Every entry in this file is a machine-learned estimate of what the listed functional would return, not a calculated or measured result. Some random noise has been added.

Estimated interfacial work of separation (both surfaces relaxed, impurity retained by the one that binds it more strongly) for O-ended delafossite-type PdCoO2(0001) coated with Pt3Sn(111), with O impurities at 9.0e14 cm⁻² at the boundary (remark: this method has passed no lab check, and failed one on pairs that react) (ML-estimated r2SCAN+rVV10): 1.4 J/m2.
For the Au(001)/CuAl2-type Ta2B(101) interface with 1.06 ML of Cl (remark: not checked against measurements), the relaxed interfacial work of separation expected from ML-estimated r2SCAN is 0.66 J/m2.
Our ML-estimated r2SCAN estimate of the relaxed interfacial work of separation for the Ir(111)/anti-CdI2-type Ta2C(0001) interface after the addition of N at a coverage of 1/4 ML (remark: not checked against measurements) is 3.8 J/m2.
ML-estimated r2SCAN predicts the work of separation after relaxation for C49-type HfSi2(111) coated with Al(001), with 9.2e14 N atoms per square centimetre at the boundary (remark: not checked against measurements) to be 1.0 J/m².
Our ML-estimated r2SCAN estimate of the work of separation for the RuAl(110)/NiGe(011) (MnP structure) stack with 5.6 N atoms per square nanometre between the layers (remark: not checked against measurements) is 1.5 J/m².
If you need the relaxed work of separation (cost per unit area of detaching the film, with the impurity on the more favourable face) for an interface holding H at 0.43 monolayer coverage between Co(0001) and A-type sesquioxide-type La2O3(0001) (remark: not checked against measurements), ML-estimated r2SCAN gives 1.04 J/m2.
ML-estimated r2SCAN | the Al(111)/HfSi2(111) (C49 structure) stack with N at 0.38 monolayer coverage between the layers (remark: not checked against measurements) | relaxed film-substrate work of separation | 1.2 J/m2
